Estimates, from a fitted model

Columns: ML-estimated bulk modulus [GPa]; ML-estimated formation enthalpy [eV/at.]; ML-estimated shear modulus [GPa]
BiAs2, 48.1, -0.04, 24.9
Ti3Si0.76Ge0.24C2, 179, -0.9, 138
CaBiPF10, 36.4, -3.0, 19.1
SmNaH4, 37.3, -0.51, 27.3
MnV2O7, 52, -2.2, 32.8
Ba0.42Pt4Sb7.6Sn4.4, 91, -0.44, 36.4
Fe7Ir3, 188, -0.08, 81
Tb2Al4Si3Ge2O19, 146, -3.2, 67